ML estimates (not first-principles results)

[ML-HSE06+SOC] Cd0.5Mg0.5Te/Cd0.3125Mg0.6875S0.125Te0.875 on CdSe0.125Te0.875(001) (remark: this method failed a lab check): valence-band offset (Cd0.5Mg0.5Te minus Cd0.3125Mg0.6875S0.125Te0.875) = 0.1 eV
[ML-HSE06+SOC] GaSb/In0.1875Al0.8125As0.125Sb0.875 heterojunction on a (001) InAs0.375Sb0.625 substrate (remark: this method failed a lab check): valence-band offset (GaSb minus In0.1875Al0.8125As0.125Sb0.875) = 0.4 eV
[ML-HSE06+SOC] In0.1875Al0.625Ga0.1875N/Al0.125Ga0.875N heterojunction on a (10−10) AlN substrate (remark: this method failed a lab check): valence-band offset (In0.1875Al0.625Ga0.1875N minus Al0.125Ga0.875N) = -0.2 eV
[ML-HSE06+SOC] In0.3125Ga0.6875As0.375P0.625/MgS0.3125Te0.6875 heterojunction on a (001) InAs substrate (remark: this method failed a lab check): valence-band offset (In0.3125Ga0.6875As0.375P0.625 minus MgS0.3125Te0.6875) = 0.8 eV
[ML-HSE06+SOC] ZnS0.4375Se0.375Te0.1875/Zn0.9375Mg0.0625S0.3125Se0.6875 on MgS(001) (remark: this method failed a lab check): valence-band offset (ZnS0.4375Se0.375Te0.1875 minus Zn0.9375Mg0.0625S0.3125Se0.6875) = 0.4 eV
[ML-HSE06+SOC] GaSb/In0.5625Al0.4375As heterojunction on a (001) InAs substrate (remark: this method failed a lab check): valence-band offset (GaSb minus In0.5625Al0.4375As) = 0.7 eV
[ML-HSE06+SOC] In0.6875Al0.125Ga0.1875As/Al0.625Ga0.375As0.125Sb0.875 heterojunction on a (001) In0.25Al0.75As substrate (remark: this method failed a lab check): valence-band offset (In0.6875Al0.125Ga0.1875As minus Al0.625Ga0.375As0.125Sb0.875) = -0.6 eV
[ML-HSE06+SOC] MgTe/MgSe0.875Te0.125 heterojunction on a (001) GaSb substrate (remark: this method failed a lab check): valence-band offset (MgTe minus MgSe0.875Te0.125) = 0.7 eV
[ML-HSE06+SOC] In0.0625Al0.5625Ga0.375Sb/GaAs0.1875Sb0.8125 heterojunction on a (001) AlSb substrate (remark: this method failed a lab check): valence-band offset (In0.0625Al0.5625Ga0.375Sb minus GaAs0.1875Sb0.8125) = -0.3 eV
[ML-HSE06+SOC] Si0.78125Ge0.21875/Ge heterojunction on a (001) Si substrate (remark: this method failed a lab check): valence-band offset (Si0.78125Ge0.21875 minus Ge) = -0.8 eV
[ML-HSE06+SOC] In0.5625Ga0.4375P/Al0.3125Ga0.6875As heterojunction on a (001) Zn0.875Cd0.125Te substrate (remark: this method failed a lab check): valence-band offset (In0.5625Ga0.4375P minus Al0.3125Ga0.6875As) = -0.2 eV
[ML-HSE06+SOC] Si0.75Ge0.25/In0.5Al0.125Ga0.375P heterojunction on a (001) Si substrate (remark: this method failed a lab check): valence-band offset (Si0.75Ge0.25 minus In0.5Al0.125Ga0.375P) = 0.2 eV
[ML-HSE06+SOC] In0.125Al0.375Ga0.5As/In0.125Al0.875As0.375Sb0.625 on InP(001) (remark: this method failed a lab check): valence-band offset (In0.125Al0.375Ga0.5As minus In0.125Al0.875As0.375Sb0.625) = -0.3 eV
[ML-HSE06+SOC] In0.875Al0.125P/Al0.5625In0.4375As0.375Sb0.625 heterojunction on a (001) AlAs0.625Sb0.375 substrate (remark: this method failed a lab check): valence-band offset (In0.875Al0.125P minus Al0.5625In0.4375As0.375Sb0.625) = -1.0 eV
[ML-HSE06+SOC] In0.125Ga0.875As0.8125Sb0.1875/Al0.8125Ga0.1875As heterojunction on a (001) GaAs substrate (remark: this method failed a lab check): valence-band offset (In0.125Ga0.875As0.8125Sb0.1875 minus Al0.8125Ga0.1875As) = 0.8 eV
[ML-HSE06+SOC] Zn0.375Mg0.625S/ZnSe on InP(001) (remark: this method failed a lab check): valence-band offset (Zn0.375Mg0.625S minus ZnSe) = -1.1 eV
[ML-HSE06+SOC] In0.125Al0.875As/GaSb heterojunction on a (001) InP substrate (remark: this method failed a lab check): valence-band offset (In0.125Al0.875As minus GaSb) = -1.2 eV
[ML-HSE06+SOC] InP/MgS0.4375Te0.5625 heterojunction on a (001) InP substrate (remark: this method failed a lab check): valence-band offset (InP minus MgS0.4375Te0.5625) = 0.2 eV
[ML-HSE06+SOC] InP/ZnSe heterojunction on a (001) InP substrate (remark: this method failed a lab check): valence-band offset (InP minus ZnSe) = 0.2 eV
[ML-HSE06+SOC] Cd0.4375Mg0.5625Te/AlAs0.75Sb0.25 on GaAs(001) (remark: this method failed a lab check): valence-band offset (Cd0.4375Mg0.5625Te minus AlAs0.75Sb0.25) = 0.0 eV
[ML-HSE06+SOC] GaAs/AlAs0.4375Sb0.5625 heterojunction on a (001) Si substrate (remark: this method failed a lab check): valence-band offset (GaAs minus AlAs0.4375Sb0.5625) = -0.3 eV
[ML-HSE06+SOC] In0.5625Ga0.4375P/InP heterojunction on a (001) GaAs substrate (remark: this method failed a lab check): valence-band offset (In0.5625Ga0.4375P minus InP) = -0.2 eV
[ML-HSE06+SOC] Al0.8125Ga0.1875As/Ge heterojunction on a (001) GaAs substrate (remark: this method failed a lab check): valence-band offset (Al0.8125Ga0.1875As minus Ge) = -1.1 eV
[ML-HSE06+SOC] In0.25Al0.1875Ga0.5625N/In0.1875Al0.8125N heterojunction on a (0001) GaN substrate (remark: this method failed a lab check): valence-band offset (In0.25Al0.1875Ga0.5625N minus In0.1875Al0.8125N) = 0.4 eV
[ML-HSE06+SOC] GaAs/In0.1875Al0.0625Ga0.75As heterojunction on a (110) GaAs substrate (remark: this method failed a lab check): valence-band offset (GaAs minus In0.1875Al0.0625Ga0.75As) = -0.1 eV
[ML-HSE06+SOC] Ge/AlP heterojunction on a (110) Si substrate (remark: this method failed a lab check): valence-band offset (Ge minus AlP) = 1.9 eV
[ML-HSE06+SOC] In0.5Al0.5As/InSb heterojunction on a (001) InAs substrate (remark: this method failed a lab check): valence-band offset (In0.5Al0.5As minus InSb) = -1.0 eV
[ML-HSE06+SOC] In0.125Ga0.875As/In0.4375Al0.5625As0.1875P0.8125 on GaAs(001) (remark: this method failed a lab check): valence-band offset (In0.125Ga0.875As minus In0.4375Al0.5625As0.1875P0.8125) = 0.7 eV
[ML-HSE06+SOC] CdTe/Hg0.6875Mg0.3125Te heterojunction on a (001) In0.625Al0.375Sb substrate (remark: this method failed a lab check): valence-band offset (CdTe minus Hg0.6875Mg0.3125Te) = -0.2 eV
[ML-HSE06+SOC] Ge/Al0.875Ga0.125As heterojunction on a (001) Si0.5Ge0.5 substrate (remark: this method failed a lab check): valence-band offset (Ge minus Al0.875Ga0.125As) = 1.2 eV
[ML-HSE06+SOC] In0.9375Al0.0625P/In0.25Al0.75As heterojunction on a (001) GaAs substrate (remark: this method failed a lab check): valence-band offset (In0.9375Al0.0625P minus In0.25Al0.75As) = -0.1 eV
[ML-HSE06+SOC] Al0.375Ga0.625As/GaAs0.75Sb0.25 heterojunction on a (110) GaAs0.375Sb0.625 substrate (remark: this method failed a lab check): valence-band offset (Al0.375Ga0.625As minus GaAs0.75Sb0.25) = -0.3 eV